* SrPbF6 in R-3, #148, F_i center: ML-HSE06 (remark: further charges may be stable) ε(+/0) − Ev 1.37 eV
* Al5As3S3 in R-3, #148: ML-HSE06 with spin-orbit coupling estimated band-gap energy 2.29 eV
* LaZn13 in Fm-3c, (100) surface: ML-r²SCAN work function Φ 3.77 eV
* Sm2Tl18Te3Se9 in C2: ML-r2SCAN+rVV10 shear modulus G 11.4 GPa
* tetragonal NbAs(001)/cubic FeS2(100) stack: ML-r2SCAN+rVV10 with HSE06 band edges (remark: this method failed a lab check) Schottky barrier height for electrons 0.45 eV
* Sn(100) on LiYF4(101): ML-r2SCAN+rVV10 with HSE06 band edges Schottky barrier height for electrons 4.06 eV
* CdRuTeO6 in P-31c, #163, Ru and Te on each other's sites, charge: 0: ML-r²SCAN ΔE for site exchange of a nearby atom pair 0.92 eV
* Bi2AsPt3 in P-3m1, #164: ML-r2SCAN+D4 bulk elastic modulus 106 GPa
* Zr5Ge3N in P63/mcm, #193, (21-32) surface: ML-r²SCAN surface energy γ 1.90 J/m2
* La3In2Al2 in C2/m, #12: ML-r²SCAN estimated band-gap energy 0.00 eV
* Rb3Hf3Fe3GeS10 in P21212, #18: ML-r2SCAN+rVV10 static dielectric constant 16.7
* MgPd6Pb in P4/mmm, #123: ML-r²SCAN electron-phonon resistivity at 300 K 23.1 μΩ cm